Surrogate-model predictions

compound	functional	remark	work of separation [J/m2]
Ir(111) on W2B(101) (CuAl2 structure)	estimated r2SCAN+rVV10	this method has passed no lab check, and failed one on pairs that react	5.57
TiGe2 (010) grown on K2O (111)	estimated r2SCAN+rVV10	this method failed a lab check: work of separation	0.48
RuO2 (110) grown on Ag3Sn (001)	estimated r2SCAN+rVV10	-	1.49
TiSi (210) grown on TaB (010)	estimated r2SCAN+rVV10	-	4.2